Neural-network predictions for materials that may not exist (not calculations)

ML-r2SCAN meta-GGA gives Ti₂Ta₂C₂N (Cmmm) an energy of formation of -1.1 eV per atom. ML-r2SCAN with HSE06 band edges gives Se vacancy in YSeF (P21/m) (in the growth that favours it most) (remark: further charges may be stable) a formation energy with Fermi level in mid gap of 0.8 eV. ML-r2SCAN meta-GGA predicts that CuK₃O₂ (Cc) (temperature: 300) has a mean lattice thermal conductivity with one isotope of each element at 300 K by the Boltzmann equation in r2SCAN of 1.1 W/(m K). ML-r2SCAN meta-GGA gives the (01-12) face of Cu₃PdMg₂ (R-3m) a work function of 4.0 eV.